formula & space group & case & functional & remark & result \\
\hline
rhombohedral MgCoSb (10$\bar{1}$7) surface & R$\bar{3}$m & - & ML-r2SCAN meta-GGA & - & surface energy γ 0.87 J m-2 \\
orthorhombic calcium sulfate & Cmcm & sodium dopant on a calcium site & ML-r2SCAN with HSE06 band edges & further charges may be stable & transition level ε(−1/0) measured from the VBM 1.64 eV \\
β-Al0.25In0.25Ga1.5O3/β-Al0.75In0.5Ga0.75O3 on β-Al0.5Ga1.5O3(−201) & - & - & an ML model of a dielectric-dependent hybrid + spin-orbit coupling & this method failed a lab check & electron barrier from β-Al$_{0.25}$In$_{0.25}$Ga$_{1.5}$O$_3$ into β-Al$_{0.75}$In$_{0.5}$Ga$_{0.75}$O$_3$ 0.06 eV \\
tetragonal Hf$_2$Pt$_5$B & I4mm & - & ML-r2SCAN meta-GGA & - & plasma frequency ω$_p$ 3.29 eV \\
orthorhombic Zn$_3$ZrHf$_2$N$_6$ & Pna2$_1$ & - & ML-r2SCANh & without LO-TO splitting & highest-frequency Γ mode without LO–TO splitting 787 1/cm \\
trigonal As$_6$PdRu$_3$ & P$\bar{3}$ & - & ML-r2SCAN meta-GGA & - & mean linear CTE at 300 K 8.2 ×10⁻⁶ K⁻¹ \\
Fm-3m Li2O(111) on F-43m InP(110) & - & - & ML-r2SCAN+rVV10 with HSE06 band edges & - & hole barrier from Li$_2$O into InP -0.99 eV \\
trigonal NaInSb (10$\bar{1}$3) surface & P$\bar{3}$m1 & - & ML-r2SCAN+rVV10 & - & workfunction 3.56 eV \\
orthorhombic TaNb$_3$Ge$_2$B & Cmcm & - & an ML model of the bands' velocities (r2SCAN, with PBEsol's spin-orbit correction) & - & r2SCAN plasma frequency 3.07 eV \\
tetragonal MgIn$_7$AgBi$_3$S$_{16}$ & P4/nmm & - & ML-r2SCAN+rVV10 & - & enthalpy of formation -0.65 eV per atom \\
orthorhombic Pr$_2$AlO$_3$N & Immm & - & ML-r2SCAN meta-GGA & - & bulk modulus 187 GPa \\
amorphous TiZrO4 on InGaAs2 & - & - & ML-r2SCAN with hybrid band edges & a learned potential made the glass; this method failed a lab check & electron barrier height 1.74 eV \\
amorphous Ge24S76 & - & - & ML-r2SCAN+rVV10 & a learned potential made the glass & density ρ 2.47 g/cc \\
Si(111) covered by ZrGa$_2$, with O segregated at the interface & - & - & ML-r2SCAN with HSE06 band edges & this method failed a lab check & Schottky barrier Φ$_n$ 0.32 eV \\
1L HfSe$_2$/Cu(100) & - & - & ML-r2SCAN+rVV10 & - & unrelaxed work of separation W$_{sep}$ 0.94 J m-2 \\
GePd9Sr2 & P4/mmm & - & ML-r2SCAN meta-GGA & - & bulk modulus 115 GPa \\
orthorhombic Bi$_3$AlTe$_6$ & Cmc2$_1$ & antimony dopant on a tellurium site & an ML model of the study of a defect (r2SCAN, against HSE06's band edges) & further charges may be stable & defect formation energy at mid-gap under the most favorable growth conditions 0.59 eV \\
rhombohedral BaLa$_2$CoO$_6$ & R$\bar{3}$ & - & ML-r2SCAN+U & - & bulk modulus 116 GPa \\
H-terminated diamond(100) covered by Nb$_3$Ir & - & - & ML-r2SCAN meta-GGA & - & interface energy E$_{int}$ 2.86 J m-2 \\
bilayer InOTe3 & - & - & ML-r2SCAN+rVV10 & this method failed a lab check & W$_{sep}$ 0.337 J m-2 \\
rhombohedral In$_2$SiTe (10$\bar{1}$4) surface & R$\bar{3}$m & - & ML-r2SCAN meta-GGA & - & surface energy γ 0.34 J m-2 \\
tetragonal GeO$_2$(100)/tetragonal Ba$_4$As$_2$O(001) interface, lattice match 2 & - & - & ML-r2SCAN+rVV10 & this method failed a lab check & ideal work of separation 0.81 J m-2 \\
monoclinic SrP$_2$ & P2$_1$/c & carbon dopant on a phosphorus site, at the chemical potential limit most favorable to the defect & ML-r2SCAN with HSE06 band edges & further charges may be stable & formation energy ΔE$_f$ with the Fermi level at the center of the bandgap 2.28 eV \\
orthorhombic Pd$_6$Ag$_5$Bi & Immm & - & ML-r2SCAN meta-GGA & - & plasma frequency ω$_p$ 4.82 eV \\
rhombohedral SrGa$_2$Ge$_2$As$_2$ & R$\bar{3}$m & gallium interstitial migration, path: the easiest & ML-r2SCAN on a learned potential's paths & - & migration barrier E$_m$ 0.52 eV \\
a-Ga$_7$Ge$_{20}$Te$_{73}$ & - & - & ML-HSE06 hybrid DFT & a learned potential made the glass & predicted band gap excluding tail states 1.26 eV \\
rhombohedral Li$_{10}$N$_3$Cl & R3 & - & ML-r2SCAN+rVV10 & - & effective hole mass 5.0 m_e \\
rhombohedral NaAu$_{31}$S$_{16}$ & R$\bar{3}$m & neutral sulfur-site vacancy, S-rich limit & ML-r2SCAN meta-GGA & - & defect formation enthalpy ΔH$_f$ 1.85 eV \\
monoclinic FrLiF$_2$ & C2/c & temperature: 300 & ML-r2SCAN meta-GGA & - & r2SCAN-BTE orientationally averaged lattice thermal conductivity at 300 K in the isotopically pure limit 0.95 W/mK \\
MoGa26As27 & F-43m & - & ML-HSEsol & without LO-TO splitting & highest-frequency Γ mode without LO–TO splitting 285 1/cm \\
tetragonal RbNa$_2$AsO$_4$ & I$\bar{4}$2m & - & ML-r2SCAN meta-GGA & - & enthalpy of formation -1.85 eV per atom \\
amorphous Si0.6Sr0.4O1.6 on monolayer WSe2 & - & - & ML-r2SCAN with hybrid band edges & a learned potential made the glass; this method failed a lab check & electron barrier height 2.51 eV \\